Rough figures, taken from calculations and perturbed at random.

Evaluating the n-SBH change for the As-for-Ge substitution on the amorphous side of the Ti₀.₃₃(Si,Ge)0.67/Si₀.₅Ge₀.₅ junction (sample 2, site 5, local environment: 5 Ti, 1 Ge, 1 Si) with approximate r2SCAN (VASP, unrelaxed, k points: 4) gives -0.02 eV.
Applied to Se_Si on the film side of the a-Ti₀.₅₀(Si,Ge)0.50/Si₀.₅Ge₀.₅ contact (wide sample 1, site 2, neighbors: 2 Ti + 1 Ge + 2 Si), approximate r2SCAN (VASP, relaxed) gives the n-SBH change as about -0.21 eV.
The n-SBH change that approximate r2SCAN (VASP, unrelaxed, spin orbit: False) assigns to the Sn-for-Si substitution in layer 1 of wide a-Ti₀.₅₀Si₀.₅₀/Si interface sample 9 (site 2, NN: 1 Ti + 4 Si) is about 0.0 eV.
Next is the Si/amorphous Ti₀.₅₀Si₀.₅₀ interface (sample 15) with Sb in place of Si at site 4 of layer 2 (neighboring atoms: 1 Ti and 4 Si), where approximate HSE06+SOC puts the n-SBH change at about -0.21 eV.
Within the approximate r2SCAN (VASP, unrelaxed) approximation, the n-SBH change for Ga for Si in plane 2 (site 6, with 2 Ti and 4 Si as neighbours) at a contact of amorphous Ti0.50Si0.50 on Si, wide sample 3 takes the value 0.09 eV.
Result for the In-on-Si defect in atomic layer 2 (site 3, next to 4 Si atoms) of the Si/amorphous Ti₀.₃₃Si₀.₆₇ junction, sample 4, approximate r2SCAN (VASP, relaxed, spin orbit: False) level, n-SBH change: about 0.51 eV.
Evaluating the n-SBH change for substitutional As on Ge site 3 of plane 4, with 1 Ge and 3 Si nearest neighbors, in sample 6 of an amorphous Ti₀.₅₀(Si,Ge)0.50 contact to Si₀.₅Ge₀.₅ with approximate HSE06 (VASP, unrelaxed) gives about -0.78 eV.
At the approximate HSE06+SOC level, the n-SBH change for the Si₀.₅Ge₀.₅/amorphous Ti₀.₅₀(Si,Ge)0.50 interface (sample 4) with Ga in place of Si at site 1 of layer 4 (neighboring atoms: 1 Ge and 3 Si) is about 0.55 eV.
With approximate HSE06 (Ansatz, unrelaxed), the n-SBH change for substitutional Se on Si site 1, coordinated by 2 Ti and 2 Si, on the film side of the interface between Si and amorphous Ti₀.₅₀Si₀.₅₀ (wide sample 9) is about 0.0 eV.
Turning to the selenium dopant replacing silicon at film site 9, next to 5 Ti and 1 Si atoms, in sample 10 of an amorphous Ti₀.₅₀Si₀.₅₀ contact to silicon, the approximate r2SCAN (VASP, relaxed) n-SBH change amounts to about 0.1 eV.
